A fitted model's guesses for materials that may not exist (not calculations).

ML-HSE06 predicts that a native Mo interstitial in LiAlMo$_{4}$O$_{8}$ in Pmc2$_{1}$, orthorhombic (remark: further charges may be stable) has a donor level (+1/0) above E$_{v}$ of 1.82 eV.
ML-DD-RSH-CAM gives an As-on-In antisite in ordered In$_{0.5}$Ga$_{0.5}$As in Cmce, orthorhombic (remark: further charges may be stable) a donor level (+1/0) above E$_{v}$ of 0.62 eV.
ML-r²SCAN with HSE06 band edges gives Mg replacing Li in Li$_{4}$Cu$_{7}$AgP$_{4}$Se$_{16}$ in P2$_{1}$, monoclinic (remark: further charges may be stable) a donor level (+1/0) above E$_{v}$ of 1.60 eV.
ML-r²SCAN+rVV10 with HSE06 band edges predicts that Fe replacing Mg in MgHg$_{2}$S$_{3}$ in Cmc2$_{1}$, orthorhombic (remark: further charges may be stable) has a donor level (+1/0) above E$_{v}$ of 1.18 eV.
ML-DD-RSH-CAM gives O vacancy in SmCuO2 in R-3m (remark: further charges may be stable; 4f levels left out) a donor level (+1/0) above E$_{v}$ of 2.12 eV.
ML-r²SCAN with HSE06 band edges gives the N vacancy in GaSiN$_{3}$ in Pnma, orthorhombic (remark: further charges may be stable) a donor level (+1/0) above E$_{v}$ of 2.65 eV.
ML-r²SCAN+rVV10 with HSE06 band edges gives Tb on Li's site in LiRbGaSe3 in Cm (remark: further charges may be stable; 4f levels left out) a donor level (+1/0) above E$_{v}$ of 1.58 eV.
ML-r²SCAN with HSE06 band edges predicts that Zr replacing La in BaLa$_{2}$O$_{4}$ in Fd$\bar{3}$m, cubic (remark: further charges may be stable) has a donor level (+1/0) above E$_{v}$ of 4.64 eV.
ML-r²SCAN+rVV10 with HSE06 band edges gives Si on Al's site in LiInAlSbO6 in Pna21 (remark: further charges may be stable) a donor level (+1/0) above E$_{v}$ of 4.11 eV.
ML-r²SCAN with HSE06 band edges gives a chlorine-for-sulfur substitution (Cl_S) in ThH2S in No. 59 (remark: further charges may be stable) a donor level (+1/0) above E$_{v}$ of 2.57 eV.
ML-DD-RSH-CAM predicts that an interstitial Mo atom in ordered Mg$_{0.75}$Hg$_{0.25}$O in Cmmm, orthorhombic (remark: further charges may be stable) has a donor level (+1/0) above E$_{v}$ of 3.10 eV.
ML-HSE06 gives Cl replacing S in CuAlGeS$_{4}$ in I$\bar{4}$, tetragonal (remark: further charges may be stable) a donor level (+1/0) above E$_{v}$ of 1.62 eV.
ML-HSE06 gives a Ta-on-Sb antisite in stibiotantalite (TaSbO$_{4}$) (remark: further charges may be stable) a donor level (+1/0) above E$_{v}$ of 3.32 eV.
ML-r²SCAN with HSE06 band edges gives Br replacing O in Ac$_{2}$O$_{3}$ (actinium(III) oxide) in P$\bar{4}$2$_{1}$c, tetragonal (remark: further charges may be stable) a donor level (+1/0) above E$_{v}$ of 4.16 eV.
ML-r²SCAN with HSE06 band edges gives a native Ni interstitial in Mg$_{3}$NiO$_{4}$ in Pm$\bar{3}$m, cubic (remark: further charges may be stable) a donor level (+1/0) above E$_{v}$ of 3.47 eV.
ML-r²SCAN+rVV10 with HSE06 band edges predicts that a native Mg interstitial in BeMg$_{3}$Te$_{4}$ in I$\bar{4}$2m, tetragonal (remark: further charges may be stable) has a donor level (+1/0) above E$_{v}$ of 2.48 eV.
ML-r²SCAN with HSE06 band edges gives a native O interstitial in SrSc$_{2}$O$_{4}$ (strontium scandate) in Cmcm, orthorhombic (remark: further charges may be stable) a donor level (+1/0) above E$_{v}$ of 0.76 eV.
ML-HSE06 predicts that an interstitial H atom in Ag$_{2}$SnTeSe$_{2}$ in Cmc2$_{1}$, orthorhombic (remark: further charges may be stable) has a donor level (+1/0) above E$_{v}$ of 0.65 eV.
ML-r²SCAN with HSE06 band edges gives Rh on Ca's site in CaSc2O4 in P21/c (remark: further charges may be stable) a donor level (+1/0) above E$_{v}$ of 2.58 eV.
ML-HSE06 gives Te replacing O in Sb$_{4}$O$_{9}$ in R$\bar{3}$, rhombohedral (remark: further charges may be stable) a donor level (+1/0) above E$_{v}$ of 1.70 eV.
ML-DD-RSH-CAM predicts that Ca replacing K in ordered Cs$_{0.5}$K$_{0.5}$MgAs in P4mm, tetragonal (remark: further charges may be stable) has a donor level (+1/0) above E$_{v}$ of 2.24 eV.
ML-HSE06 predicts that S on Cd's site in Ba4SrCdS6 in P-3 (remark: further charges may be stable) has a donor level (+1/0) above E$_{v}$ of 0.74 eV.
ML-DD-RSH-CAM predicts that Zn on S's site in PbZnS2 in P-4m2 (remark: further charges may be stable) has a donor level (+1/0) above E$_{v}$ of 1.39 eV.
ML-HSE06 gives vanadium replacing As in AlAs (aluminum arsenide) in F$\bar{4}$3m, cubic (remark: further charges may be stable) a donor level (+1/0) above E$_{v}$ of 0.27 eV.
ML-r²SCAN+rVV10 with HSE06 band edges predicts that Pa on H's site in PaHS2 in R3m (remark: further charges may be stable) has a donor level (+1/0) above E$_{v}$ of 2.01 eV.
ML-DD-RSH-CAM gives Cl replacing O in SrNb$_{2}$O$_{4}$ in Pbcm, orthorhombic (remark: further charges may be stable) a donor level (+1/0) above E$_{v}$ of 0.76 eV.
ML-r²SCAN+rVV10 with HSE06 band edges gives a Mg-on-As antisite in K$_{4}$MgAs$_{2}$ in R$\bar{3}$m, rhombohedral (remark: further charges may be stable) a donor level (+1/0) above E$_{v}$ of 0.81 eV.
ML-r²SCAN with HSE06 band edges gives an interstitial H atom in Au$_{3}$SnP$_{7}$ in P2$_{1}$/m, monoclinic (remark: further charges may be stable) a donor level (+1/0) above E$_{v}$ of 0.42 eV.
ML-r²SCAN with HSE06 band edges predicts that H replacing O in YCuO$_{2}$ in P6$_{3}$/mmc, hexagonal (remark: further charges may be stable) has a donor level (+1/0) above E$_{v}$ of 1.75 eV.
ML-r²SCAN with HSE06 band edges predicts that an interstitial H atom in ScAl$_{3}$C$_{3}$ in P6$_{3}$/mmc, hexagonal (remark: further charges may be stable) has a donor level (+1/0) above E$_{v}$ of 0.72 eV.
ML-HSE06 predicts that W replacing Nb in Ca$_{2}$LaNbO$_{6}$ in R3, rhombohedral (remark: further charges may be stable) has a donor level (+1/0) above E$_{v}$ of 3.95 eV.
ML-HSE06 gives the Ti vacancy in Ti$_{3}$SiO$_{8}$ in I$\bar{4}$2m, tetragonal (remark: further charges may be stable) a donor level (+1/0) above E$_{v}$ of 1.36 eV.